| Crystal | Space group | Theory | Remark | Highest Γ-point phonon frequency [cm^-1] |
|---|---|---|---|---|
| Mg4O(AsO4)2 | P21 | ML-r²SCAN | without LO-TO splitting | 922 |
| Sr2YTaO6 | Fm-3m | ML-r²SCAN | without LO-TO splitting | 859 |
| GeAsF5 | P-3 | ML-r2SCAN+rVV10 | without LO-TO splitting | 634 |
| Hg3(TeO3)2Br2 | C2/m | ML-r2SCAN+rVV10 | without LO-TO splitting | 765 |
| Mo5Al2P | I4/mcm | ML-r²SCAN | without LO-TO splitting | 445 |
| HfZr2Pt4Sb4 | I-42m | ML-r²SCAN | without LO-TO splitting | 227 |
| Ba2Ni2ClF7 | P3m1 | ML-r2SCAN+U | without LO-TO splitting | 516 |
| Y2MoO6 | P212121 | ML-r²SCAN | without LO-TO splitting | 846 |
| Na2HgSiO4 | I-42m | ML-r²SCAN | without LO-TO splitting | 872 |
| KZn4Sb3 | R-3m | ML-r²SCAN | without LO-TO splitting | 206 |
| Ba2Fe2OSe2F2 | I4/mmm | ML-r²SCAN | without LO-TO splitting | 366 |
| Sr3Mg2O2N2 | R-3m | ML-HSE06 | without LO-TO splitting | 580 |
| Ca3CdLa8F32 | P1 | ML-PBE0 | without LO-TO splitting | 454 |
| K4CdV5O15Cl | P3m1 | ML-r²SCAN | without LO-TO splitting | 1026 |
| CsCd(NO2)3 | R3 | ML-r²SCAN | without LO-TO splitting | 1370 |
| HfAl2Zn3Ge2O12 | P-3 | ML-r²SCAN | without LO-TO splitting | 797 |
| PbFeAlSe3 | P63/m | ML-HSE06 | without LO-TO splitting | 418 |
| Pr6Ga3Cu2Ni10Te19 | C2 | ML-r²SCAN | without LO-TO splitting | 242 |
| Ta4Ge4O15 | I4mm | ML-r2SCAN+U | without LO-TO splitting | 939 |
| Sc2Ca3P4 | P21/c | ML-r²SCAN | without LO-TO splitting | 372 |
| Gd4Hf7TeSe4O18 | Cm | ML-r²SCAN | without LO-TO splitting | 774 |
| GePdMo | F-43m | ML-r²SCAN | without LO-TO splitting | 234 |
| Ba2OI2 | R32 | ML-r²SCAN | without LO-TO splitting | 354 |
| Eu3YO6 | P-1 | ML-PBEsol+U | without LO-TO splitting | 575 |
| SrCaMnF6 | P312 | ML-r2SCAN+U | without LO-TO splitting | 426 |
| LaZnSbSe | R-3m | ML-r2SCAN+rVV10 | without LO-TO splitting | 190 |
| Tb2Bi4O9 | P2 | ML-r²SCAN | without LO-TO splitting | 630 |
| monoclinic ErNbO4 | - | ML-r²SCAN | without LO-TO splitting | 804 |
| EuY2Ge2 | I4/mmm | ML-r²SCAN | without LO-TO splitting | 192 |
| K2BaCrSeO8 | Pm | ML-r²SCAN | without LO-TO splitting | 934 |
| GdLiO3 | P-1 | ML-r2SCAN+U | without LO-TO splitting | 948 |
| ZnV2O4 | Fd-3m | ML-r²SCAN | without LO-TO splitting | 664 |